Q: What does ML-r2SCAN meta-GGA give for Ta3Fe2Pt2 (Cmmm)?
A: The ħω_p is 3.9 eV.

Task: estimate the ML-r2SCAN+rVV10 result for the (120) surface of Ti4MoTe4 (I4/m).
Answer: WF 3.8 eV